Neural-network predictions for possibly hypothetical materials:

MnP4 (#2)
functional: ML-r2SCAN+rVV10
formation enthalpy: -0.37 eV atom⁻¹

Mn5RhAs3 (#38)
functional: ML-r²SCAN
formation enthalpy: -0.41 eV atom⁻¹

Sr5Au2In (I4/mcm)
functional: ML-r²SCAN
formation enthalpy: -0.61 eV atom⁻¹

Sc4GeAs3 (#65)
functional: ML-r²SCAN
formation enthalpy: -1.37 eV atom⁻¹

BaCaSc8Se7S7 (#46)
functional: ML-r²SCAN
formation enthalpy: -2.15 eV atom⁻¹

Pr2Sc32Ni2Ge22H2I (#5)
functional: ML-r²SCAN
formation enthalpy: -0.90 eV atom⁻¹

Bi2CO (#59)
functional: ML-r²SCAN
formation enthalpy: -0.29 eV atom⁻¹

Ta7Bi21Sb10 (#10)
functional: ML-r2SCAN+rVV10
formation enthalpy: 0.00 eV atom⁻¹

Li4NiSn4P12 (#7)
functional: ML-r²SCAN
formation enthalpy: -0.30 eV atom⁻¹

RbCeAgS3 (Cmcm)
functional: ML-r2SCAN+rVV10
formation enthalpy: -1.53 eV atom⁻¹

Ag4O (#164)
functional: ML-r²SCAN
formation enthalpy: -0.13 eV atom⁻¹

Th4Si3 (#62)
functional: ML-r²SCAN
formation enthalpy: -0.66 eV atom⁻¹